Surrogate-model predictions

Crystal	Theory	Remark	Work of separation [J/m²]
AlP(111)B with a Be(0001) overlayer	ML-estimated r2SCAN+rVV10	this method failed a lab check: work of separation	1.5
I4/mmm In(101) on R-3m RbHoS2(10-14)	ML-estimated r2SCAN+rVV10	this method failed a lab check: work of separation	0.6
Pm-3m Ba3SnO(100) on R-3m RbLaO2(10-14)	ML-estimated r2SCAN+rVV10	this method failed a lab check: work of separation	0.8
Ti₃O(0001) with a TiRe(100) overlayer	ML-estimated r2SCAN+rVV10	-	5.8